Approximate values from a learned model for real and hypothetical materials.

formula  symmetry  theory  longitudinal wave velocity [km s⁻¹]
GaIr$_{3}$Sc$_{3}$As$_{2}$  Cmme  ML-r2SCAN  5.08
Ba3YLu2Nb3O15  R3  ML-r2SCAN  5.99
Au$_{2}$Mg$_{2}$Ge  Immm  ML-r2SCAN  3.51
Tl$_{2}$AuLa  I4/mmm  ML-r2SCAN  2.68
SnTlAsS$_{2}$O$_{2}$  Pna2$_{1}$  ML-r2SCAN+rVV10  2.50
In$_{3}$Rh  Pm$\bar{3}$m  ML-r2SCAN  3.99
Al$_{3}$ZrSc$_{4}$  R$\bar{3}$m  ML-r2SCAN  6.35
PdTh$_{2}$Pm  Cmcm  ML-r2SCAN  3.06
Li4Ga2O5  P21/c  ML-r2SCAN+U  6.38
InLu$_{2}$C  P6$_{3}$/mmc  ML-r2SCAN  3.97
fergusonite dysprosium niobate  -  ML-r2SCAN  5.82
YGa3  Pm-3m  ML-r2SCAN  4.44
Ag2CdTiS4  I-4  ML-r2SCAN  4.12
MnCsN$_{4}$O$_{12}$  P2$_{1}$  ML-r2SCAN+U  2.76
Ta$_{3}$Te$_{8}$  R$\bar{3}$  ML-r2SCAN  3.03
Al$_{4}$PdBa  Pmma  ML-r2SCAN  4.87
PdZr$_{3}$Gd$_{4}$O$_{14}$  R32  ML-r2SCAN  6.25
MgRu2O6  Pmn21  ML-r2SCAN+U  7.42
Au$_{2}$CaCl$_{8}$  P4/mcc  ML-r2SCAN  2.61
IrAuCoTa  Pmmm  ML-r2SCAN  4.69
InNi$_{2}$YC  P4/mmm  ML-r2SCAN  5.48
GaRhLa$_{3}$  C2/m  ML-r2SCAN  3.08
Bi<sub>25</sub>AlO<sub>39</sub>  P1, No. 1  ML-r2SCAN  3.07
Hf$_{8}$Zn$_{6}$Ga$_{3}$Si$_{4}$Au$_{3}$  P4  ML-r2SCAN+rVV10  4.54
Au$_{2}$Pd$_{9}$Y  P4/mmm  ML-r2SCAN  4.22
CaMgCeSi$_{2}$  I$\bar{4}$m2  ML-r2SCAN  5.63
Sr$_{2}$TiFe$_{6}$SiBi$_{6}$O$_{24}$  P$\bar{1}$  ML-r2SCAN+U  4.50
Zr$_{2}$BeSe$_{4}$  P2/m  ML-r2SCAN  4.57
PdAg$_{3}$Al$_{4}$Hf$_{8}$YCa$_{3}$  P4mm  ML-r2SCAN  4.06
C$_{14}$H$_{19}$NO  Pc  ML-r2SCAN+rVV10  3.94
MoGa$_{8}$Zr$_{4}$C$_{6}$  R$\bar{3}$m  ML-r2SCAN  6.28
AlMo$_{5}$Zr$_{4}$  P4/mmm  ML-r2SCAN  5.40